Output of a DFT surrogate for materials that may not exist.

According to ML-r²SCAN+rVV10 shifted to the HSE06 gap, CdIn2Se4 in I-42m has an index of refraction along c at a wavelength of 589 nm of 2.91.
At the ML-r²SCAN level, tetragonal TaMg2Ge2 in I4/mmm shows a width of the hyperbolic region of 0.001 eV.
According to ML-r²SCAN+rVV10 with HSE06 band edges, a H interstitial (H_i) in rhombohedral gallium selenide in R3m (under the most favorable growth conditions for the defect) (remark: further charges may be stable) has a formation energy E_f of the defect with charge +1 for a Fermi level at the top of the valence band of 1.27 eV.
According to ML-r²SCAN, tetragonal Co2RuGa in P4/mmm has a σ_abs/V for a small spherical nanoparticle in water at λ = 400–700 nm of 12.7 μm²/μm³.
According to ML-r²SCAN, tetragonal Ba2TaIr4Ge3 in P-4m2 has an ε_2^inter(1.5 eV) of 17.2.
At the ML-r²SCAN level, orthorhombic Pu2MgRu5Pt3 in Immm shows a Pugh's ductility index (B/G) of 2.61.
According to ML-r²SCAN+rVV10, triclinic C12H30N8O6Pt in P-1 has a m*_DOS (electrons) of 6.0 mₑ.
At the ML-r²SCAN level, hexagonal Ca3IrRu2Sn3 in P-62m shows a Pugh's ductility index (B/G) of 2.35.
At the ML-r²SCAN+rVV10 level, Rh(111) on W-ended W2B(001) (CuAl2 structure) (remark: this method failed a lab check) shows a Young contact angle θ_Y of 0 degrees.
According to ML-r²SCAN, K10Mg2Ta2SbRhO16 in P-1 (at 300 K) has a median velocity of the phonons responsible for heat conduction of 2.84 km s⁻¹.
According to ML-r²SCAN+rVV10, C10H8AgFB2 in C2/c has an energy distance from the lowest conduction band to the next of 0.03 eV.
At the ML-r²SCAN level, orthorhombic La2Ni2Pd3B4 in Fmmm shows an A^U of 0.55.